# Learned estimates of DFT results (not first-principles results)

[ML-r2SCAN+rVV10 with HSE06 band edges] Fm-3m NaI(110) on F-43m AlP(111)B, fit 3: barrier height for holes going from NaI to AlP = -0.94 eV
[ML-r2SCAN+rVV10 with HSE06 band edges] film of trigonal HfS2(0001) on 4H SiC(10-10): barrier height for holes going from HfS2 to SiC = -0.03 eV
[ML-r2SCAN+rVV10 with HSE06 band edges] film of cubic YNiBi(100) on cubic AlSb(110): barrier height for holes going from YNiBi to AlSb = 0.79 eV
[ML-r2SCAN+rVV10 with HSE06 band edges] film of cubic Sr3BiN(100) on orthorhombic BiGaO3(100), coincidence cell 3: barrier height for holes going from Sr3BiN to BiGaO3 = 2.54 eV
[ML-r2SCAN+rVV10 with HSE06 band edges] film of cubic Xe(100) on cubic AlP(110): barrier height for holes going from Xe to AlP = -1.98 eV
[ML-r2SCAN+rVV10 with HSE06 band edges] film of tetragonal BaO2(001) on hexagonal MoTe2(0001): barrier height for holes going from BaO2 to MoTe2 = -0.68 eV
[ML-r2SCAN+rVV10 with HSE06 band edges] film of rhombohedral KDyS2(0001) on monoclinic Ba3As14(010), coincidence cell 2 (remark: 4f levels left out): barrier height for holes going from KDyS2 to Ba3As14 = 0.76 eV
[ML-r2SCAN+rVV10 with HSE06 band edges] P-3m1 SrMg2Bi2(0001) on Imma Zn2SnO4(001) [spinel (100)]: barrier height for holes going from SrMg2Bi2 to Zn2SnO4 = 3.22 eV